Estimated by a model fitted to DFT

At the estimated r2SCAN+rVV10 level, trigonal HfTe2(0001) on cubic Cu(100) shows an interface separation energy of 1.07 J m-2.
According to estimated r2SCAN+rVV10, cubic Cu3Au(100) on tetragonal CuAl2(101) has an interface separation energy of 3.06 J m-2.
According to estimated r2SCAN+rVV10, cubic Mo(100) on hexagonal WB2(0001) has an interface separation energy of 5.5 J m-2.
According to estimated r2SCAN+rVV10, orthorhombic Ca3VN3(100) on orthorhombic CaNb2O6(010) has an interface separation energy of 1.37 J m-2.
According to estimated r2SCAN+rVV10, tetragonal Cs2HgO2(001) on tetragonal LuVO4(110) has an interface separation energy of 0.38 J m-2.
According to estimated r2SCAN+rVV10, monoclinic Pd5B2(100) on cubic ZrC(100) has an interface separation energy of 2.52 J m-2.
At the estimated r2SCAN+rVV10 level, P42/mnm MgF2(110) on Fd-3m Ag2MoO4(110) shows an interface separation energy of 0.6 J m-2.
At the estimated r2SCAN+rVV10 level, I4mm BaSrTi2O6(100) [perovskite (110)] on Pa-3 PtP2(110) shows an interface separation energy of 1.44 J m-2.
At the estimated r2SCAN+rVV10 level, cubic SrTl(111) on cubic ScNi2(100) shows an interface separation energy of 2.11 J m-2.
At the estimated r2SCAN+rVV10 level, tetragonal MoO2(101) on tetragonal NbRu(111) shows an interface separation energy of 3.35 J m-2.
At the estimated r2SCAN+rVV10 level, tetragonal Fe2B(211) on cubic ScS(100) shows an interface separation energy of 2.04 J m-2.
According to estimated r2SCAN+rVV10, cubic Pd13Te3(100) on cubic HfC(100) has an interface separation energy of 3.18 J m-2.